Output of a DFT surrogate for known or invented materials (not simulated directly)

With ML-HSE, we obtain for orthorhombic WTi2O6 (Pbcn, no. 60) a high-frequency dielectric constant ε∞ of 8.1.